# Output of a DFT surrogate for materials that may not exist (not first-principles results)

compound, symmetry, case, theory, surface formation energy [J/m^2]
MgNbSn, P-6m2, (0001) surface, ML-r2SCAN, 0.82